Machine-learning estimates, not calculations

Compound, Method, Remark, Interface separation energy [J m⁻²]
I4/mcm Ta2Ni(110) on Pm-3m PrMg(111), ML-estimated r2SCAN+rVV10, -, 3.13
Imm2 Cu2SnTe3(101) on Cmc21 K2Se3(110), ML-estimated r2SCAN+rVV10, this method failed a lab check: work of separation, 0.45
CoPt (001) on a ZrPtGe (100) substrate, ML-estimated r2SCAN+rVV10, -, 4.71
Nb5Te4 (100) on a NiMnSb (110) substrate, ML-estimated r2SCAN+rVV10, -, 1.02
Ag2SiO3 (001) on a ZnCO3 (10-14) substrate, ML-estimated r2SCAN+rVV10, -, 0.76
Ir3Si4 (100) on a monoclinic MoO2 (10-1) substrate, ML-estimated r2SCAN+rVV10, -, 2.31
P21/m ZrTe3(001) on Fm-3m Cu(111), ML-estimated r2SCAN+rVV10, -, 1.21
cubic CdSe (100) on a ZnCr2O4 (100) substrate, ML-estimated r2SCAN+rVV10, -, 1.87